Estimated by a model fitted to DFT

crystal	system	theory	binding energy Eb for neutral pair from neutral constituents (positive means attraction) [eV]
Si-I	complex formed by an interstitial nitrogen atom and a gallium substitutional (Nᵢ–Ga_Si)	ML-predicted HSE	1.43